These calculated values have been blurred a little, so none is exact

{"compound": "quartz (silicon dioxide)", "space_group": "P3221, #154", "system": "nitrogen–aluminum defect pair (N_{O}–Al_{Si})", "method": "approximate hybrid DFT (HSE06)", "remark": "the host may rearrange around Al_Si–N_O(+2)", "pairing energy (energy released on pairing) for (Al_{Si}-N_{O})²⁺ formed from Al_{Si}¹⁺ + N_{O}¹⁺ [eV]": 2.03}